ML-DFT-r2SCAN predicts that triclinic IrBi12Zn6Ta17N36 in P1 has a formation energy of -0.70 eV per atom. ML-DFT-r2SCAN gives a film of TaB on GaN(10-10) an interface energy of 2.29 J/m². ML-r2SCAN+rVV10 predicts that triclinic H4C7I4Br2 in P-1 has a predicted band gap of 2.31 eV. ML-r2SCAN+rVV10 gives glassy Ge–Sb–S (29 at.% Ge, 19 at.% Sb and 52 at.% S) (remark: a learned potential made the glass) a formation energy of -0.17 eV/atom. ML-r2SCAN+U and HSE06 gives Cd2CoTaO6 in R3 a static dielectric constant of 21.8. ML-r2SCAN+rVV10 predicts that Mg3CdZn4Si6As12S2 in R3 has a static dielectric constant of 11.3. ML-DFT-r2SCAN gives melt-quenched amorphous Fe–W–B (68 at.% Fe, 9 at.% W and 23 at.% B) (remark: a learned potential made the glass) a density of 8.86 g/cm³. ML-DFT-r2SCAN predicts that orthorhombic Al2GeO5 in Cmcm (remark: without LO-TO splitting) has a highest zone-center phonon frequency of 914 cm⁻¹. ML-DFT-r2SCAN predicts that monoclinic Ni4SbAs3 in P21/m has a bulk modulus of 135 GPa. ML-DFT-r2SCAN predicts that hexagonal W2BiAl3Y5 in P-62m has a plasma frequency of 2.13 eV. an ML model of a dielectric-dependent hybrid + SOC predicts that the Bi0.5Y0.5InO3/AgSb0.75Ta0.25O3 interface (substrate: SrGeO3(001)) (remark: this method failed a lab check) has an electron barrier from the first layer into the second of -2.28 eV. ML-HSE06 + SOC gives In0.875Ga0.125As/In0.375Al0.1875Ga0.4375As on InP(110) (remark: this method failed a lab check) an electron barrier from the first layer into the second of 0.27 eV. ML-DFT-HSE06 gives monoclinic TiWGaO6 in Pc an electronic permittivity of 5.51. ML-r2SCAN with HSE06 band edges predicts that a film of Ti5Ge3 on AlN(000-1) (remark: this method failed a lab check) has an electron barrier of 2.69 eV. ML-DFT-r2SCAN predicts that monoclinic Na2P2S6 in P21/m has a static dielectric constant of 6.7. ML-DFT-r2SCAN predicts that monoclinic Au2PtF6 in P21/c has an electronic permittivity by r2SCAN of 4.92. ML-r2SCAN+rVV10 with HSE06 band edges predicts that the rhombohedral RbHoS2(10-14)/benitoite-type BaTiSi3O9(11-20) heterojunction (remark: 4f levels left out) has a valence offset (film less substrate) of 2.86 eV. ML-r2SCAN+rVV10 gives monolayer h-BN on Sn(101) a unrelaxed work of separation of 0.27 J/m². ML-DFT-r2SCAN gives Ni4ScAl5 in P4/mmm a plasma frequency of 5.24 eV. ML-DFT-r2SCAN predicts that monoclinic CoSi2Bi in P21/m has a resistivity at 300 K of 31.0 μΩ cm. ML-DFT-r2SCAN gives the interchange of one Si atom and one Sr atom in triclinic SrSiO3 in P-1 (charge: 0) an energy to exchange two nearby atoms of 5.91 eV. ML-DFT-r2SCAN gives hexagonal AlZnV4C2 in P-6m2 a plasma frequency of 2.97 eV. ML-DFT-r2SCAN predicts that a film of Nb3Au on ZnO(0001) has an interface energy of -1.24 J/m². ML-r2SCAN+rVV10 with HSE06 band edges predicts that a Mg_{Ga} center in monoclinic Ga2TeS2 in Cc (remark: further charges may be stable) has a transition level above valence band (0/-1) of 0.46 eV.